Surrogate-model predictions for materials that may not exist:

magnesium selenide(11-20) slab in P63/mmc, #194
functional: ML-r2SCAN+rVV10
E_vac − E_VBM: 5.54 eV

amorphous Ti69Nb24Bi7 oxide
functional: ML-r2SCAN with HSE06's shift
remark: a learned potential made the glass; this method failed a lab check
estimated Tauc-plot optical bandgap: 3.94 eV

Ca4MgAg5 in P4/mmm, #123
functional: ML-r²SCAN
bulk modulus B: 43.6 GPa

Ge4PtIr3O14 in Pmna, #53, V(O) (q = 0) defect, O-rich
functional: ML-r²SCAN
defect formation energy: 2.88 eV

HfZn3Te4Br12 in P-1, #2
functional: ML-r2SCAN+rVV10
me*: 2.44 m_0

InGaP2/a-Ti0.9Zn0.1O1.9 interface
functional: ML-r2SCAN with hybrid band edges
remark: a learned potential made the glass; this method failed a lab check
conduction band discontinuity (Ti0.9Zn0.1O1.9 relative to InGaP2): 0.67 eV

HfZrB24 in R-3m, #166
functional: ML-r²SCAN
bulk modulus B: 239 GPa

Rb8Pt(1 0 0) slab in I4/m, #87
functional: ML-r²SCAN
E_surf: 0.09 J m-2